Estimated by a model fitted to DFT

estimated r²SCAN+rVV10 gives a cubic CoGa(111)/rhombohedral Y2C(0001) junction a work of separation W_sep of 3.22 J/m^2. estimated r²SCAN+rVV10 predicts that a cubic Al(110)/cubic Ag(111) junction has a work of separation W_sep of 1.81 J/m^2. estimated r²SCAN+rVV10 predicts that C2/m Pt3Si(11-1) on Cmcm YGe3(010) has a work of separation W_sep of 3.24 J/m^2. estimated r²SCAN+rVV10 gives a cubic Rh(111)/cubic ErMg(111) junction a work of separation W_sep of 4.22 J/m^2. estimated r²SCAN+rVV10 predicts that Pm-3m CuAu3(110) on F-43m CdTe(110) (remark: this method failed a lab check: work of separation) has a work of separation W_sep of 1.06 J/m^2. estimated r²SCAN+rVV10 gives an orthorhombic PtGe(101)/cubic Pd(110) junction a work of separation W_sep of 3.78 J/m^2. estimated r²SCAN+rVV10 predicts that a hexagonal Pd2Si(0001)/hexagonal AlN(0001)A junction (remark: this method failed a lab check: work of separation) has a work of separation W_sep of 2.53 J/m^2. estimated r²SCAN+rVV10 gives a W(111) (Im-3m)/cubic PrH2(111) junction a work of separation W_sep of 2.74 J/m^2.